cubic HfO2(111) contacted by cubic LaRh2(110)
functional: ML-r²SCAN+rVV10 with HSE06 band edges
remark: this method failed a lab check
hole barrier: 3.7 eV